Machine-learning estimates, not calculations

surrogate HSE06 predicts that the N interstitial in the first coordination shell of substitutional Mg on the Hf site in HfZrO4 (Pc) (an ordered alloy) (remark: shallow levels aren't counted) has a distance of the +2/+1 level below the conduction band of 4.43 eV. ML-HSE06 predicts that a complex of Li on the In site and Zn at a Ga site in CuAu-I ordered InGaAs2 (P-4m2) (an ordered alloy) (remark: shallow levels aren't counted) has a transition level below conduction band (0/-1) of 0.51 eV. ML-estimated HSE06 gives S on Ge's site next to Sn on Ge's site in zinc-blende SiGe (an ordered alloy) (remark: shallow levels aren't counted) a +2/+1 transition level relative to the CBM (downward) of 0.5 eV. estimated HSE06 predicts that a nearest-neighbor pair of an oxygen interstitial and manganese in place of one aluminum atom in alpha-Al2O3 (R-3c) (remark: shallow levels aren't counted) has a transition level below conduction band (-2/-3) of 3.05 eV.